# Neural-network predictions for known or invented materials

BiCu4O12Ru2 (Cm), neutral O monovacancy (VO), O-rich growth conditions | ML-r²SCAN | ΔE_f 0.82 eV
Ti2GaC (P63/mmc) | ML-r2SCAN, quasi-harmonic to first order | α_V/3 at room temperature (r2SCAN) 7.3 ×10⁻⁶ K⁻¹